Q: What does ML-r2SCAN give for Sn4Zn5Sc2Np2SO20 (R-3)?
A: The estimated energy gap is 1.01 eV.

Task: estimate the ML-r2SCAN+rVV10 with HSE06 band edges result for monoclinic HgCdO2(11-1)/cubic CaS(100).
Answer: valence band lineup (HgCdO2 measured from CaS) -0.67 eV

Task: estimate the ML-r2SCAN+rVV10 result for the rhombohedral HgIn(01-12)/WC-type ZrTe(10-10) interface (remark: this method failed a lab check).
Answer: work per unit area to separate the interface into two free surfaces 0.65 J/m2

Q: What does ML-PBEsol give for Cu2GaCa5Sr8 (Cmmm)?
A: The K0 is 17.3 GPa.

Q: What does ML-r2SCAN give for CoAlO2 (P3) (at 300 K)?
A: The lattice thermal conductivity κ_pure of isotopically pure material is 14.2 W/mK.

Q: What does ML-r2SCAN+rVV10 with HSE06 band edges give for I4/mmm La2BiO2(101) on I-42d CuAlSe2(103) (remark: this method failed a lab check)?
A: The electron injection barrier is 0.92 eV.

Q: What does ML-HSE06 give for amorphous Zn18Ge18As12Te23Se29 (at.%) (remark: a learned potential made the glass)?
A: The estimated bandgap without tail states is 1.83 eV.

Q: What does ML-r2SCAN+rVV10 give for monolayer Bi2Te3 on Ag(111)?
A: The unrelaxed work of adhesion is 0.80 J/m2.